nickel palladium oxide (NiPd3O8) (space group R-3m) | ML-r2SCAN+rVV10 shifted to the HSE06 gap | refractive index at 589 nm (across c) 3.31